Estimated by a model fitted to DFT

The F_C-V_C pair with charge 0 in SiC (P63mc) (4H) was studied in estimated HSE06, where its activation energy for migration equals 3.65 eV.
A Mg_Ca substitution next to a N_i interstitial in CaF2 (Fm-3m) was studied in ML-HSE06, where its binding energy in the neutral charge state equals 0.34 eV.
B at a site normally held by Ga and the Cr interstitial side by side in cubic GaAs was studied in ML-estimated HSE06 (remark: shallow levels aren't counted), where its transition level above valence band (+1/0) equals 0.96 eV.
Na on Zn's site next to Sc on Ga's site in InGaZnO4 (P2/m) (an ordered alloy) was studied in ML-estimated HSE06 (remark: shallow levels aren't counted), where its position of the +1/0 level above the VBM equals 0.2 eV.